Crystal, Space group, Method, Result
AuHf, "P2_1/c, No. 14", "ML-r2SCAN, quasi-harmonic to first order", α_V/3 at 300 K (r2SCAN) 9.5 ppm/°C
GaHoO3, "Pnma, No. 62", ML-DFT-r2SCAN, average linear thermal expansion coefficient at 300 K 7.7 ppm/°C
AlTi2C, "P6_3/mmc, No. 194", "ML-r2SCAN, quasi-harmonic to first order", α_V/3 at 300 K (r2SCAN) 6.8 ppm/°C
PtAlCa3, "P-4, No. 81", "ML-r2SCAN, quasi-harmonic to first order", α_V/3 at 300 K (r2SCAN) 15.3 ppm/°C
GaAlGe, Pnma, "ML-r2SCAN, quasi-harmonic to first order", α_V/3 at 300 K (r2SCAN) 19.5 ppm/°C
Ni4Nb5Ta4As6, "F-43m, No. 216", "ML-r2SCAN, quasi-harmonic to first order", α_V/3 at 300 K (r2SCAN) 7.2 ppm/°C
LuZr2TaPbC3, P-6m2, "ML-r2SCAN, quasi-harmonic to first order", α_V/3 at 300 K (r2SCAN) 7.0 ppm/°C
Th6ZrPdO16, P1, ML-DFT-r2SCAN, average linear thermal expansion coefficient at 300 K 7.9 ppm/°C
Ru2Co5Fe9, "C2, No. 5", "ML-r2SCAN, quasi-harmonic to first order", α_V/3 at 300 K (r2SCAN) 9.7 ppm/°C
YBe4Ag2HgPd5, Cmmm, "ML-r2SCAN, quasi-harmonic to first order", α_V/3 at 300 K (r2SCAN) 13.9 ppm/°C
ordered Al0.875In0.125N, "Cm, No. 8", ML-DFT-r2SCAN, average linear thermal expansion coefficient at 300 K 3.2 ppm/°C
In4CaGe4P4O25, "Fd-3m, No. 227", ML-DFT-r2SCAN, average linear thermal expansion coefficient at 300 K 5.8 ppm/°C
Mn2VSiIr12, "Cm, No. 8", "ML-r2SCAN, quasi-harmonic to first order", α_V/3 at 300 K (r2SCAN) 7.5 ppm/°C
Nb13KO33, "Pmmm, No. 47", "ML-r2SCAN, quasi-harmonic to first order", α_V/3 at 300 K (r2SCAN) 4.7 ppm/°C
Mo2Cu3O9, "P-1, No. 2", ML-DFT-r2SCAN, average linear thermal expansion coefficient at 300 K 10.5 ppm/°C
Bi2O8Au2, "C2/c, No. 15", "ML-r2SCAN+rVV10, quasi-harmonic to first order", α_V/3 at 300 K (r2SCAN) 9.6 ppm/°C
AlNaBSe3, "P-1, No. 2", ML-r2SCAN+rVV10, average linear thermal expansion coefficient at 300 K 21.4 ppm/°C
Ta2TiCoO8, "Immm, No. 71", "ML-r2SCAN, quasi-harmonic to first order", α_V/3 at 300 K (r2SCAN) 6.5 ppm/°C
Be2HfC2, "P-3m1, No. 164", ML-DFT-r2SCAN, average linear thermal expansion coefficient at 300 K 6.6 ppm/°C
SmPrTeSe2, "C2/c, No. 15", ML-r2SCAN+rVV10, average linear thermal expansion coefficient at 300 K 10.1 ppm/°C
Sn3AgPd2Mg3Li, "P3m1, No. 156", "ML-r2SCAN+rVV10, quasi-harmonic to first order", α_V/3 at 300 K (r2SCAN) 16.4 ppm/°C
LuMn2Re4Ge2Ru2C, "P4mm, No. 99", "ML-r2SCAN, quasi-harmonic to first order", α_V/3 at 300 K (r2SCAN) 6.9 ppm/°C
Sb2O(SeO3)(SeO4), C2/c, "ML-r2SCAN+rVV10, quasi-harmonic to first order", α_V/3 at 300 K (r2SCAN) 18.5 ppm/°C
MgAg2F5, "R-3m, No. 166", "ML-r2SCAN, quasi-harmonic to first order", α_V/3 at 300 K (r2SCAN) 19.1 ppm/°C